# Machine-learning estimates for materials that may not exist (not calculations)

When Ge3 Sb1 Sc8 Te4 (R-3m) is calculated with ML-r2SCAN, the unscreened Drude plasma frequency ħω_p is 2.75 eV.
We ran ML-r2SCAN+rVV10 on Ge3 In1 N3 Ta3 (Cm) and found that its unscreened Drude plasma frequency ħω_p is 3.98 eV.
When Pd2Al3Ag (P4/mmm) is calculated with ML-r2SCAN, the unscreened Drude plasma frequency ħω_p is 7.29 eV.
We ran ML-r2SCAN on In1 Sc3 Zr4 (I4/mmm) and found that its unscreened Drude plasma frequency ħω_p is 2.66 eV.
We ran ML-r2SCAN on Ba3 Ni2 Sn7 (Cmmm) and found that its unscreened Drude plasma frequency ħω_p is 3.63 eV.
When As3 Co6 P3 U1 (Cccm) is calculated with ML-r2SCAN, the unscreened Drude plasma frequency ħω_p is 2.36 eV.
We ran ML-r2SCAN+rVV10 on As3 Ca7 O2 (Cmmm) and found that its unscreened Drude plasma frequency ħω_p is 2.03 eV.
When B2 Ni5 Si1 (I4/mcm) is calculated with ML-r2SCAN, the unscreened Drude plasma frequency ħω_p is 3.73 eV.
We ran ML-r2SCAN on Ba1 Cu1 Ir1 Sn2 (I-4m2) and found that its unscreened Drude plasma frequency ħω_p is 4.51 eV.
When Ag4 Ba3 P4 (Immm) is calculated with ML-r2SCAN+rVV10, the unscreened Drude plasma frequency ħω_p is 1.88 eV.
We ran ML-r2SCAN on As6 Os7 Sc4 (Fmm2) and found that its unscreened Drude plasma frequency ħω_p is 2.08 eV.
We ran ML-r2SCAN on Cr7 Fe2 Ga7 Zr3 (C2/m) and found that its unscreened Drude plasma frequency ħω_p is 1.90 eV.
When Ag1 Al7 Y2 (P4mm) is calculated with ML-r2SCAN, the unscreened Drude plasma frequency ħω_p is 3.19 eV.
When Ca5 Po6 Y1 (C2/m) is calculated with ML-r2SCAN+rVV10, the unscreened Drude plasma frequency ħω_p is 2.38 eV.
We ran ML-r2SCAN+rVV10 on Bi2 Sr1 (Cmcm) and found that its unscreened Drude plasma frequency ħω_p is 4.19 eV.
When Ge1 Ir6 Zn5 (Cmmm) is calculated with ML-r2SCAN, the unscreened Drude plasma frequency ħω_p is 6.80 eV.
We ran ML-r2SCAN on Ag2 Ba1 Ir6 Pt5 Ru2 (I4mm) and found that its unscreened Drude plasma frequency ħω_p is 4.04 eV.
When Fe4 Ga7 Zn7 (C2) is calculated with ML-r2SCAN, the unscreened Drude plasma frequency ħω_p is 2.85 eV.
When Al2 Au6 Ga1 (C2/m) is calculated with ML-r2SCAN, the unscreened Drude plasma frequency ħω_p is 6.56 eV.
We ran ML-r2SCAN on Ge1 Os8 P2 (Immm) and found that its unscreened Drude plasma frequency ħω_p is 3.59 eV.
When In1 Si1 Y2 (Amm2) is calculated with ML-r2SCAN, the unscreened Drude plasma frequency ħω_p is 3.24 eV.
We ran ML-r2SCAN on Ba2 Bi1 In3 Pd4 (P-4m2) and found that its unscreened Drude plasma frequency ħω_p is 3.79 eV.
When C1 Fe1 Ru1 Y2 (P4/mmm) is calculated with ML-r2SCAN, the unscreened Drude plasma frequency ħω_p is 2.93 eV.
When Ag5V (P-6m2) is calculated with ML-r2SCAN, the unscreened Drude plasma frequency ħω_p is 4.42 eV.